a SnCd<sub>8</sub>Zn<sub>7</sub>Ge<sub>16</sub>P<sub>32</sub>(103) slab in I-4, tetragonal was studied in ML-DFT (r2SCAN), where its γ<sub>surf</sub> equals 0.77 J/m^2.
a HfOCl(100) slab in P2<sub>1</sub>/c, monoclinic was studied in ML-DFT (PBEsol), where its γ<sub>surf</sub> equals 0.09 J/m^2.
Within ML-DFT (r2SCAN), a Cr<sub>5</sub>Mo<sub>3</sub>(010) slab in Cmmm, orthorhombic is found to have a γ<sub>surf</sub> of 2.75 J/m^2.
The (0001) surface of LuHf4N5 in R-3m was studied in ML-DFT (r2SCAN), where its γ<sub>surf</sub> equals 2.63 J/m^2.